# Surrogate-model predictions for materials that may not exist

We ran ML-r2SCAN with HSE06 band edges on MoIr deposited on 4H-SiC(000-1) (remark: this method failed a lab check) and found that its Schottky barrier to the conduction band is 1.08 eV.
We ran ML-r2SCAN with HSE06 band edges on NbIr3 deposited on AlP(110) (remark: this method failed a lab check) and found that its Schottky barrier to the conduction band is 0.69 eV.
We ran ML-r2SCAN with HSE06 band edges on LaGa2 deposited on AlGaN2(0001) (remark: this method failed a lab check) and found that its Schottky barrier to the conduction band is 1.08 eV.
When Zr3Si2 deposited on AlGaSb2(110) is calculated with ML-r2SCAN with HSE06 band edges (remark: this method failed a lab check), the Schottky barrier to the conduction band is 0.41 eV.